These calculated values have been blurred a little, so none is exact

With approximate DFT-HSE06, we obtain for a vacancy of Ga next to interstitial H in β-Ga2O3 in C2/m (remark: v_Ga–H_i(+2) can rearrange into a lower defect; the host may rearrange around v_Ga–H_i(+2); the host may rearrange around v_Ga–H_i(+1); v_Ga–H_i can rearrange into a lower defect) a (2+/1+) level relative to the valence band maximum of 1.4 eV.
Calculations on a lanthanum atom occupying a hafnium lattice site next to a fluorine atom occupying an oxygen lattice site (LaHf–FO) in ordered Hf0.5Zr0.5O2 in Pc (chemically ordered alloy) with approximate DFT-HSE06 yield a pairing energy (> 0 is attractive) for F(O)^{0} + La(Hf)^{1-} → (F(O)-La(Hf))^{1-} of 0.65 eV.
With approximate DFT-r2SCAN, we obtain for interstitial fluorine (F(i)) diffusion in Si (singly positive) (remark: At the lowest form or the saddle a carrier is only weakly bound, and spreads over much of the supercell) a migration barrier for 3D diffusion of 1.83 eV.
Calculations on a vacancy of Al next to interstitial H in zinc-blende AlAs in F-43m with approximate DFT-HSE06 (remark: v_Al–H_i can rearrange into a lower defect) yield a (1-/2-) level relative to the valence band maximum of 0.91 eV.
With approximate DFT-HSE06, we obtain for As on Ge's site next to N on O's site in rutile GeO2 in P42/mnm a pairing energy (> 0 is attractive) for n-type limit, EF = Ec of 0.63 eV.
Calculations on N on B's site in h-BN in P63/mmc with approximate DFT-HSE06 (remark: N_B(+2) may not be converged) yield a (2+/1+) level relative to the valence band maximum of 0.51 eV.
Calculations on an oxygen monovacancy next to a nitrogen atom occupying an oxygen lattice site (VO–NO) in GaInO4Zn in P2/m (chemically ordered alloy) with approximate DFT-HSE06 (remark: the host may rearrange around N_O–v_O(+7); N_O–v_O(+7) may not be converged; N_O(+5) may not be converged) yield a pairing energy (> 0 is attractive) for p-type limit, EF = Ev of -1.63 eV.
With approximate DFT-HSE06, we obtain for the lithium interstitial next to a lanthanum atom occupying a hafnium lattice site (Li(i)–La(Hf)) in monoclinic HfO2 in P2_1/c (remark: some electrons of La_Hf–Li_i(-2) may be the host's own; some electrons of Li_i(-1) may be the host's own) a pairing energy (> 0 is attractive) for La(Hf)^{1-} + Li(i)^{1-} → (La(Hf)-Li(i))^{2-} of -0.31 eV.
With approximate DFT-HSE06, we obtain for an oxygen atom occupying a phosphorus lattice site next to a nitrogen atom occupying a phosphorus lattice site (OP–NP) in GaP a pairing energy (> 0 is attractive) for n-type limit, EF = Ec of 0.48 eV.
With approximate DFT-r2SCAN, we obtain for interstitial boron (B(i)) diffusion in SeZn (triply positive) a migration barrier for 3D diffusion of 1.42 eV.
With approximate DFT-HSE06, we obtain for a manganese atom occupying a gallium lattice site next to an arsenic atom occupying a nitrogen lattice site (MnGa–AsN) in GaN a pairing energy (> 0 is attractive) for As(N)^{0} + Mn(Ga)^{1+} → (As(N)-Mn(Ga))^{1+} of 1.11 eV.
With approximate DFT-HSE06, we obtain for the oxygen self-interstitial next to a carbon atom occupying a silicon lattice site (O(i)–C(Si)) in alpha-quartz O2Si a (1+/0) level relative to the valence band maximum of 1.67 eV.
Calculations on Al on Y's site next to Si on Y's site in cubic Y2O3 in Ia-3 with approximate DFT-HSE06 (remark: the host may rearrange around Al_Y–Si_Y(+3)) yield a pairing energy (> 0 is attractive) for Fermi level at the host's own trapped hole's level of -0.23 eV.
With approximate DFT-HSE06, we obtain for a gallium atom occupying a zirconium lattice site next to a calcium atom occupying a zirconium lattice site (GaZr–CaZr) in m-O2Zr (remark: the host may rearrange around Ca_Zr–Ga_Zr(-1); the host may rearrange around Ca_Zr(0)) a pairing energy (> 0 is attractive) for Ca(Zr)^{0} + Ga(Zr)^{1-} → (Ca(Zr)-Ga(Zr))^{1-} of 1.1 eV.
With approximate DFT-HSE06, we obtain for an oxygen atom occupying a carbon lattice site next to an aluminum atom occupying a silicon lattice site (OC–AlSi) in 4H-CSi a pairing energy (> 0 is attractive) for p-type limit, EF = Ev of 1.5 eV.
With approximate DFT-HSE06, we obtain for a sulfur atom occupying an arsenic lattice site next to a beryllium atom occupying a gallium lattice site (SAs–BeGa) in CuAu-type In0.5Ga0.5As (chemically ordered alloy) a pairing energy (> 0 is attractive) for Be(Ga)^{1-} + S(As)^{1+} → (Be(Ga)-S(As))^{0} of 0.27 eV.